Source of all values: a machine-learned model estimating the named method's output, not calculations or measurements. Some random noise has been added.

The table lists the estimated r²SCAN dopant segregation energy (best interface site relative to the semiconductor interior, negative if the interface is preferred) for an interface between Hf$_{3}$Ge$_{2}$ and Si (001) containing one carbon atom in place of a host Si atom (remark: an idealized interface) as -0.9 eV.
Checked the estimated HSE06 E_bind (energy released on pairing) for neutral pair from neutral constituents for a defect pair of Bi incorporated on the Ca sublattice and a F-site vacancy in fluorite CaF₂ and got 0.0 eV.
The entry for the Cr–Nb complex (Cr_i–Nb_Ga) in IGZO (InGaZnO4) (P2/m, no. 10, an ordered alloy) records the estimated HSE06 binding energy Eb (neutral pair from neutral constituents, > 0 is attractive) as about 0.1 eV.
The predicted binding energy of the complex (neutral defects, > 0 is attractive) for the Ni_{i}-Sn_{Ge} complex in zinc-blende Si0.5Ge0.5 (chemically ordered alloy), using estimated HSE06, is 0.2 eV.
The estimated HSE06 data give the association energy (neutral pair from neutral constituents, > 0 is attractive) for the P–Ta complex (P_Si–Ta_i) in 3C-SiC as 0.9 eV.
At the estimated r²SCAN level, the film-substrate work of separation (including relaxation, with the impurity remaining on the surface where it is more stable) for RuAl (110) on orthorhombic perovskite-structured YAlO$_{3}$ (100) with 10.5 atoms/nm² of chlorine where the two meet (remark: not checked against measurements) is 0.5 J/m2.
For a Nb–Fe defect pair (Nb(Ge)–Fe(Ge)) in Ge, the binding energy (energy cost of separating the pair) for neutral defects expected from estimated HSE06 is about 2.17 eV.
